Estimates, from a fitted model

For each compound: ML-estimated fundamental band gap [electron-volts]; ML-estimated shear modulus [GPa]
Ga1.77Bi0.23O3, 4.0 66
Sn2BO6, 3.9 86
Rb4ZrSe4, 2.9 6.4
Al2BeSe4, 3.8 31.4
Mn0.75Mg0.25O, 3.9 72
EuAs2BiO8, 3.1 41.4
In2Na2SiSe6, 2.6 10.7
LiFeSe2, 0.64 13.2
RbSn1.34Ge0.66P3, 1.4 20.2
C6.81Zr0.19S2F4 [P21/c, monoclinic], 2.3 4.46
K2ZnS1.2Se0.8, 3.5 13.0
Cd3Cs3Ge3Sb7, 0.8 13.1
Sn2SbS1.1Ce0.9I3, 1.1 13.4
Mg1.88Mn0.12Si, 0.69 43.9
Bi2TlSe4Br, 0.9 14.5
Sm3Fe0.01B0.99S3O3 [P-1, triclinic], 2.4 43.8
Bi2Tl3Br9, 2.5 7.3
FeI1.9Br0.1 [P-3m1], 4.5 9.3
Sr1.99Ca0.01NiWO6, 3.2 68
Mg2Al2Se5, 3.2 22.0
Bi2ScBrO4 [P4/mmm, tetragonal], 2.4 37.7
MnS0.7Te8.3, 0.67 14.6
Ba6Ge2Sb4As2Se19, 1.2 15.3
Sn5RbCl17, 3.7 6.6
BaLi4(BS3)2, 3.7 15.5
Cu0.83Ga1.2Se2.17, 1.6 29.2
Ba0.4Sr0.6PSe3, 2.8 15.2
Re3P7, 0.61 144
SrNb2SiS4 [I-42m], 1.2 48.2
Ta2Pd0.9Ni0.1S6, 0.74 26.5
Nb0.9V0.1S3, 1.1 23.3
Nb2K3AgSe12, 1.5 9.7